Estimates for ideal, clean interfaces

According to estimated r²SCAN+rVV10, cubic Pd(111)/tetragonal HgCdTe2(001) [zincblende (100)] (remark: this method failed a lab check: work of separation) has a work of separation per unit area of 1.45 J m-2.
At the estimated r²SCAN+rVV10 level, hexagonal Lu(10-10)/tetragonal Ta5Ge3(110) shows a work of separation per unit area of 3.5 J m-2.
According to estimated r²SCAN+rVV10, orthorhombic PtGe(001)/cubic Au(110) has a work of separation per unit area of 2.17 J m-2.
According to estimated r²SCAN+rVV10, tetragonal YVO4(100)/tetragonal Ba2ZnN2(101) has a work of separation per unit area of 0.59 J m-2.
At the estimated r²SCAN+rVV10 level, monoclinic NbAs2(001)/orthorhombic BaGeO3(001) (remark: this method failed a lab check: work of separation) shows a work of separation per unit area of 1.3 J m-2.
According to estimated r²SCAN+rVV10, cubic HoTl(110)/orthorhombic YGe(001) has a work of separation per unit area of 1.8 J m-2.
According to estimated r²SCAN+rVV10, R-3 MgPSe3(0001) on P63/mmc MoSe2(0001) has a work of separation per unit area of 0.26 J m-2.
At the estimated r²SCAN+rVV10 level, tetragonal CoSn2(100)/hexagonal ScB2(0001) shows a work of separation per unit area of 2.47 J m-2.
According to estimated r²SCAN+rVV10, monoclinic TaSb2(10-1)/tetragonal Pt3Ge(101) has a work of separation per unit area of 1.93 J m-2.
At the estimated r²SCAN+rVV10 level, P4/mmm TiAlN2(001) [rock salt (100)] on I4/mmm Na2HgO2(001) (remark: this method failed a lab check: work of separation) shows a work of separation per unit area of 0.94 J m-2.
At the estimated r²SCAN+rVV10 level, trigonal V6C5(0001)/rhombohedral InSe(0001) (remark: this method failed a lab check: work of separation) shows a work of separation per unit area of 1.13 J m-2.
At the estimated r²SCAN+rVV10 level, cubic MgAu(100)/orthorhombic MgSiN2(100) (remark: this method failed a lab check: work of separation) shows a work of separation per unit area of 1.79 J m-2.
At the estimated r²SCAN+rVV10 level, hexagonal WC(11-20)/rhombohedral Bi2GeTe4(0001) (remark: this method failed a lab check: work of separation) shows a work of separation per unit area of 1.26 J m-2.
At the estimated r²SCAN+rVV10 level, tetragonal Co2B(110)/cubic YZn(100) shows a work of separation per unit area of 4.33 J m-2.
At the estimated r²SCAN+rVV10 level, cubic LaMg(100)/rhombohedral RbLaS2(10-14) (remark: this method failed a lab check: work of separation) shows a work of separation per unit area of 0.77 J m-2.
According to estimated r²SCAN+rVV10, hexagonal V2AlC(0001)/orthorhombic Cu3PSe4(010) (remark: this method failed a lab check: work of separation) has a work of separation per unit area of 3.03 J m-2.